Estimates, from a fitted model

Columns: ML-estimated ion-clamped dielectric constant; ML-estimated bulk modulus [gigapascals]; ML-estimated fundamental gap [eV]; ML-estimated heat conductivity [W m⁻¹ K⁻¹]
CrFeF6 | 2.63, 24, 3.1, 3.97
As₂Hf₂S₁₀Sn | 6.9, 25, 1.8, 1.49
Nb₂O₉Pb₃Zn | 5.9, 110, 3.2, 1.23
In₀.₄₃Ga₀.₅₇N | 5.7, 160, 2.0, 36.9
FeNiO3 | 6.7, 190, 1.6, 10.3
Cl₄LaNa | 2.97, 31, 6.9, 1.28
Bi₂NiS₄ | 12.5, 42, 0.62, 1.09
Ba3S4 (space group P42/mbc) | 4.97, 39, 2.6, 1.02
Rb₀.₈₅Cs₀.₁₅F | 2.00, 28, 9.9, 1.06
Br₈Hg₂Li₂Zn | 3.50, 17, 3.3, 0.420
Ni₀.₉Cu₀.₁Cr₂S₄ | 13.0, 80, 0.73, 2.24
LiNbZrO5 | 4.43, 110, 4.0, 2.71
EuLaN₇Si₄ | 4.76, 170, 3.0, 6.9
MgS₄Tm₂ | 4.89, 73, 3.3, 3.33
F₃Li₂Rb | 1.89, 41, 11.2, 2.01
La₂Li₂S₁₀Ti₃ | 9.4, 63, 0.9, 0.81
Ca₂EuSb₂ | 9.3, 36, 1.0, 2.62
Ag₂P₂PdSe₆ | 8.2, 29, 1.5, 0.65
OTe | 7.5, 34, 2.2, 4.32
Al₀.₄₁In₀.₀₅B₀.₃₂₄Ga₀.₂₁₆N | 4.37, 200, 4.6, 8.2
Ce4AlS3N3 | 6.7, 100, 2.0, 2.35
Ru₀.₇Pd₀.₃S₁.₉ | 15.1, 140, 0.78, 10.5
NbBSe4 (space group I41/amd) | 9.5, 54, 1.4, 3.11
K2Si5O11 | 2.48, 80, 7.3, 3.30
SbF5 | 2.03, 14, 6.4, 2.57
In₂NiSe₄ | 8.5, 36, 1.0, 2.41
Hf₀.₉₂Y₀.₀₈O₁.₉ | 4.40, 190, 5.9, 3.82
K5Eu2F11 | 1.95, 36, 4.6, 2.17
As₂CrSe₆Tl | 10.6, 29, 0.9, 0.75
CrN₂ | 17.0, 330, 1.0, 56
Sn0.94Si0.06S2 | 6.7, 29, 2.2, 2.95